ML estimates for real and hypothetical materials:

Compound	Symmetry	System	Functional	Remark	Result
strontium hafnate/calcium zirconate heterojunction, coherently strained to (001)-oriented AgTa0.25Sb0.75O3	-	-	an ML model of a dielectric-dependent hybrid with spin–orbit coupling	this method failed a lab check	VBM of SrHfO3 relative to CaZrO3 -0.02 eV
ThPtO4	I41/amd	Pt vacancy	ML-HSE06 hybrid DFT	further charges may be stable	(+1/0) CTL above the VBM 0.50 eV
MgCr2V2Se8 (magnesium chromium vanadium selenide)	Imm2, No. 44	-	ML-r2SCAN meta-GGA	-	estimated energy band gap 0.00 eV
Re5CN2	P63/mmc	-	ML-r2SCAN meta-GGA	-	bulk resistivity at room temperature 18.2 μΩ·cm
Cu2FeInSe4 (copper iron indium selenide)	I-42m, No. 121	-	ML-r2SCAN meta-GGA	-	mh 0.99 m₀
amorphous Si87Pb13 oxide	-	-	ML-r2SCAN meta-GGA	a learned potential made the glass	ε(0) 5.21
amorphous Si58B30Hf12 oxide	-	-	ML-r²SCAN with HSE06's shift	a learned potential made the glass; this method failed a lab check	estimated optical band gap (Tauc) 6.66 eV
intermetallic Ti6Cu14IrPd3	R-3m, No. 166	-	ML-r2SCAN meta-GGA	-	G-modulus 62 GPa
Rb2NpO2Cl4	C2/m, No. 12	rubidium self-interstitial (Rb(i))	ML-r²SCAN+rVV10 with HSE06 band edges	further charges may be stable	(+1/0) CTL above the VBM 2.63 eV
In0.5625Al0.1875Ga0.25As/In0.125Al0.4375Ga0.4375Sb heterojunction, coherently strained to (001)-oriented InAs	-	-	ML-HSE06 with spin–orbit coupling	this method failed a lab check	CBM of In0.125Al0.4375Ga0.4375Sb relative to In0.5625Al0.1875Ga0.25As 1.04 eV
Ga2S3	P61	Fe on Ga's site	ML-r²SCAN with HSE06 band edges	further charges may be stable	acceptor ionization energy (0/-1) 1.45 eV
interface between a-SnO2 and tungsten diselenide monolayer	-	-	ML-r²SCAN with hybrid band edges	a learned potential made the glass; this method failed a lab check	CBM of SnO2 relative to WSe2 -1.85 eV
Ba4Sr3CaZr8S24	P-1	-	ML-r²SCANh	-	ion-clamped dielectric constant 6.04
CaLa3Ge2 (calcium lanthanum germanide)	Pmc21, No. 26	(110) face	ML-r2SCAN meta-GGA	-	WF 2.65 eV
intermetallic NbMnGa2	P4/mmm, No. 123	-	ML-r2SCAN meta-GGA	-	E_f -0.29 eV/atom
amorphous Sc-Si-B-O-N (cation ratio Sc:Si:B = 82:10:8, N/(N+O) = 0.5)	-	-	ML-r²SCAN+rVV10	a learned potential made the glass	ρ 3.63 g cm⁻³